Rough figures, taken from calculations and perturbed at random.

The approximate r²SCAN dopant segregation energy (interface minus Si bulk) for C incorporated on Ge or Si sites at the boundary between the Si0.5Ge0.5 layer and the underlying Si(001) (0.84×10¹⁴/cm²) (remark: the alloy is an ordered stand-in) is -0.01 eV.
Note on P_As at the Al0.25Ga0.75As/GaAs(001) interface (1.56×10¹⁴/cm²): energy of segregation to the interface from within Al0.25Ga0.75As with approximate HSE is -0.02 eV.
The predicted work of separation W_sep for Rh(111) on MoSi2(001) (molybdenum disilicide type) (remark: this method failed its lab check), using approximate r2SCAN+rVV10, is 5.3 J/m2.
Based on approximate HSE, the metastable transition level ε(0/-) measured from the VBM for a Mg dopant on a Ga site complexed with a Ga vacancy (Mg_Ga–V_Ga) in zinc-blende gallium monoarsenide (remark: Mg_Ga–v_Ga(0) can rearrange into a lower defect; the host may rearrange around Mg_Ga–v_Ga(0); Mg_Ga–v_Ga can rearrange into a lower defect) is estimated at 0.19 eV.
Approximate r2SCAN with HSE06 band edges | the β-Ga2O3(-201)/V2H interface (remark: this method failed its lab check) | hole injection barrier | about 3.51 eV
Evaluating the migration barrier for 3D diffusion for Ru migration by the interstitial mechanism in Ge (Fd-3m, diamond-cubic, charge 0, unpaired electrons: 2) with approximate HSE gives 0.0 eV.
The energy of segregation to the interface from within GaN obtained with approximate HSE for Sb_N at the AlN/GaN(0001) interface (2.85×10¹⁴/cm²) is about -0.05 eV.
In approximate HSE06 with spin–orbit coupling, the conduction-band edge of GaAs0.5Sb0.5 above that of In0.3125Al0.6875As0.8125Sb0.1875 associated with In0.3125Al0.6875As0.8125Sb0.1875/GaAs0.5Sb0.5 on InP(001) is -0.25 eV.
Density functional theory with approximate r²SCAN puts the lowest energy found relative to the nearest-neighbour configuration for defects 3.73 Å apart in charge state +2 for a Be dopant on a Ga site complexed with a N vacancy (Be_Ga–V_N) in wurtzite gallium mononitride (P63mc) at 1.4 eV.
We report the approximate HSE transition level ε(2+/+) measured from the VBM for a N dopant on an O site complexed with a Si dopant on an Al site (N_O–Si_Al) in theta-aluminium oxide (C2/m) as 0.3 eV.
Here the transition level ε(+/0) measured from the VBM for an arsenic–boron divacancy (V_As–V_B) in zinc-blende boron monoarsenide (remark: v_As–v_B can rearrange into a lower defect) is given by approximate r²SCAN as about -0.61 eV.
For the segregation energy relative to the bulk of sample 9 of the contact of amorphous Ti0.50Si0.50 on silicon with Si replaced by Al at plane 4, site 4 (4 Si neighbours), approximate r2SCAN (Ansatz, unrelaxed) yields -1.1 eV.
Density functional theory with approximate r²SCAN puts the Em (3D, upper bound) for Cl hopping between interstitial positions in rutile germanium oxide (P42/mnm, 1+ charge state) at 1.47 eV.
Turning to Se in place of Ge or Si at the interface of Si on Si0.75Ge0.25(001) (0.83×10¹⁴ per cm²) (remark: the alloy is an ordered stand-in), the approximate r²SCAN energy of segregation to the interface from within Si0.75Ge0.25 amounts to about 0.0 eV.
With exchange and correlation described by approximate HSE, the dopant segregation energy (interface minus Ge bulk) for F as an interstitial at the interface of Ge on Si(111) (1.95×10¹⁴ per cm²) (remark: another sort of site lies lower) is -0.09 eV.
For a Cd dopant on a Ga site complexed with a Ga self-interstitial (Cd_Ga–Ga_i) in wurtzite gallium mononitride, the approximate HSE pairing energy (positive = bound) for neutral defects is about 3.68 eV.
The approximate HSE number for the transition level ε(3+/+) measured from the VBM of an As dopant on a N site complexed with a N vacancy (As_N–V_N) in alpha-gallium mononitride is 0.00 eV.
